A machine-learned model estimated all of the following values to approximate the stated functional; they are not calculations or measurements. Some random noise has been added.

As for a cluster of three Ga substituted next to a vacancy in Si (Fd-3m) with N at an interstitial site attached, the attachment energy (one extra neutral interstitial joining a neutral cluster, positive if bound) with ML-estimated HSE06 comes out at 3.77 eV.
For a system consisting of a pair of adjacent defects in SiGe, ordered as zinc blende (the real alloy is random) comprising Al substituting for Si and a single In atom replacing Si, the ML-estimated HSE06 binding energy (cost of moving the two defects far apart, all species neutral) is about 0.4 eV.
Evaluating the neutral-pair binding energy (positive when the pair is more stable than its separate neutral parts) for the first-neighbour pair formed by Y substituting for Si and the Hf-on-Si substitution in SiGe, ordered as zinc blende (the real alloy is random) with ML-estimated HSE06 gives 1.6 eV.
The ML-estimated HSE06 value of the complex binding energy (sum of the two neutral formation energies minus that of the neutral pair) for one Na atom in an interstitial position next to Te occupying one Ge site in germanium is 0.1 eV.
Question: For the Na interstitial with one Pt atom in place of a host Si atom as its nearest neighbour in silicon, what is the binding energy (energy released when two neutral defects form a neutral pair) in ML-estimated HSE06? Answer: 1.35 eV.
ML-estimated HSE06 binding energy (separated minus paired, all defects neutral) for the In-on-Si substitution immediately neighbouring the Cr interstitial in silicon: 1.70 eV.
ML-estimated HSE06 puts the pair binding strength (energy by which the neutral pair lies below its separate neutral constituents) for interstitial Li with an interstitial Mo atom as its nearest neighbour in silicon at 0.9 eV.
ML-estimated HSE06 predicts the pairing energy (isolated neutral defects minus neutral pair, positive if bound) for one Ba atom in place of a host Ge atom in the first coordination shell of an interstitial Ta atom in SiGe, ordered as zinc blende (the real alloy is random) to be about 2.61 eV.
Here the neutral-state binding energy for O on the Si sublattice with Pd at an interstitial site as its nearest neighbour in SiGe, ordered as zinc blende (the real alloy is random) is given by ML-estimated HSE06 as about 1.7 eV.
